Machine-learning estimates, not calculations

δ-ZnCl₂(100) covered by tetragonal CdGeAs₂(100) | ML-estimated r²SCAN+rVV10 | work of separation W_sep 0.54 J/m^2
orthorhombic Cs₂P₃(001) covered by tetragonal BaS₃(100) | ML-estimated r²SCAN+rVV10 | work of separation W_sep 0.35 J/m^2
monoclinic Ta₂O₅(100) covered by C15 ZrW₂(110) | ML-estimated r²SCAN+rVV10 (remark: this method failed a lab check: work of separation) | work of separation W_sep 2.65 J/m^2
TiSi₂(010) [Fddd] covered by hexagonal La(0001) | ML-estimated r²SCAN+rVV10 | work of separation W_sep 2.69 J/m^2
P4/mmm TiAlN2(001) [rock salt (100)] on Pbca PdSe2(001) | ML-estimated r²SCAN+rVV10 (remark: this method failed a lab check: work of separation) | work of separation W_sep 1.68 J/m^2
α-ThSiO₄(110) covered by NaCl-type ThGe(100) | ML-estimated r²SCAN+rVV10 (remark: this method failed a lab check: work of separation) | work of separation W_sep 1.18 J/m^2
trirutile MgTa₂O₆(101) covered by bcc Li(110) | ML-estimated r²SCAN+rVV10 (remark: this method failed a lab check: work of separation) | work of separation W_sep 1.72 J/m^2
rhombohedral RbDyO₂(101̄1) covered by fcc Pt(100) | ML-estimated r²SCAN+rVV10 (remark: this method failed a lab check: work of separation) | work of separation W_sep 0.76 J/m^2
Pb(111) on Mo2C(111) (ζ-Fe2N structure) | ML-estimated r²SCAN+rVV10 (remark: this method has passed no lab check, and failed one on pairs that react) | work of separation W_sep 2.1 J/m^2
cubic TiC(100) covered by hexagonal NbAu₂(112̄0) | ML-estimated r²SCAN+rVV10 | work of separation W_sep 2.76 J/m^2
orthorhombic SrH₂(100) covered by orthorhombic ScSi(010) | ML-estimated r²SCAN+rVV10 (remark: this method failed a lab check: work of separation) | work of separation W_sep 1.49 J/m^2
monoclinic TiS₃(001) covered by cubic SrO(100) | ML-estimated r²SCAN+rVV10 | work of separation W_sep 0.47 J/m^2
cubic Na₂Se(111) covered by hexagonal PtSn(101̄0) | ML-estimated r²SCAN+rVV10 (remark: this method failed a lab check: work of separation) | work of separation W_sep 0.68 J/m^2
tetragonal AgGaSe₂(110) covered by cubic ScSb(100) | ML-estimated r²SCAN+rVV10 (remark: this method failed a lab check: work of separation) | work of separation W_sep 0.76 J/m^2
cubic Xe(111) covered by cubic LuPd(111) | ML-estimated r²SCAN+rVV10 (remark: this method failed a lab check: work of separation) | work of separation W_sep 0.24 J/m^2
monoclinic ZnWO₄(111) covered by hexagonal WSe₂(0001) | ML-estimated r²SCAN+rVV10 | work of separation W_sep 0.26 J/m^2
C-type Pr₂O₃(100) covered by cubic LaZn(100) | ML-estimated r²SCAN+rVV10 (remark: this method failed a lab check: work of separation) | work of separation W_sep 1.63 J/m^2
Li(110) bonded to Al-terminated Ta₂AlC(0001) (211 MAX type) | ML-estimated r²SCAN+rVV10 (remark: this method has passed no lab check, and failed one on pairs that react) | work of separation W_sep 1.94 J/m^2
β′-TaRu(111) covered by cubic VN(100) | ML-estimated r²SCAN+rVV10 | work of separation W_sep 3.27 J/m^2
orthorhombic Sb₂Se₃(100) covered by monoclinic Pt₅Se₄(001) | ML-estimated r²SCAN+rVV10 (remark: this method failed a lab check: work of separation) | work of separation W_sep 0.48 J/m^2
tetragonal Zr₂Ni(211) covered by hexagonal Ta₂GaC(0001) | ML-estimated r²SCAN+rVV10 | work of separation W_sep 4.52 J/m^2
P6/mmm YCu5(10-10) on Pnma BaCu2Se2(001) | ML-estimated r²SCAN+rVV10 (remark: this method failed a lab check: work of separation) | work of separation W_sep 2.74 J/m^2
Pm-3m LaZn(100) on Pnnm In4Se3(100) | ML-estimated r²SCAN+rVV10 (remark: this method failed a lab check: work of separation) | work of separation W_sep 2.27 J/m^2
P63/mmc Re(0001) on Fm-3m Fe3Al(100) | ML-estimated r²SCAN+rVV10 | work of separation W_sep 4.78 J/m^2
hexagonal FeSn(202̄1) covered by trigonal SiTe₂(101̄0) | ML-estimated r²SCAN+rVV10 | work of separation W_sep 1.31 J/m^2
Fm-3m MgO(100) on P4/nmm PrOCl(001) | ML-estimated r²SCAN+rVV10 | work of separation W_sep 0.32 J/m^2
Fm-3m Cu(110) on Cmc21 Ca3Ti2O7(100) | ML-estimated r²SCAN+rVV10 (remark: this method failed a lab check: work of separation) | work of separation W_sep 1.11 J/m^2
orthorhombic LiC(101) covered by chalcopyrite-type CuPN₂(100) | ML-estimated r²SCAN+rVV10 | work of separation W_sep 1.33 J/m^2
WC-type MoP(101̄0) covered by cubic ScPt(110) | ML-estimated r²SCAN+rVV10 | work of separation W_sep 3.11 J/m^2
rhombohedral Ga₂O₃(0001) covered by γ′-Cu₃Al(021) | ML-estimated r²SCAN+rVV10 (remark: this method failed a lab check: work of separation) | work of separation W_sep 1.91 J/m^2
orthorhombic SrSi₆N₈(010) covered by tetragonal TiGa₃(101) | ML-estimated r²SCAN+rVV10 (remark: this method failed a lab check: work of separation) | work of separation W_sep 2.08 J/m^2
orthorhombic YCuS₂(001) covered by orthorhombic ZrPtGe(001) | ML-estimated r²SCAN+rVV10 (remark: this method failed a lab check: work of separation) | work of separation W_sep 1.16 J/m^2